Estimates, from a fitted model

Table. ML-estimated average volume per atom [Å³].
H<sub>8</sub>Cr<sub>5</sub>C<sub>4</sub>S<sub>16</sub>N<sub>8</sub>: 17.1
Cs<sub>2</sub>Hf<sub>7</sub>Cl<sub>18</sub>: 25
V<sub>6</sub>P<sub>2</sub>H<sub>18</sub>PdCl<sub>2</sub>O<sub>6</sub>: 10.1
Ce<sub>0.96</sub>Nd<sub>0.04</sub>PbC<sub>2</sub>O<sub>6</sub>F: 12.4
Ta0.45Ti0.55B2 (P6/mmm): 8.7
H<sub>2</sub>Si<sub>3</sub>ON: 13.8
ZrFeS3: 19.4
WCoO3F6: 14.1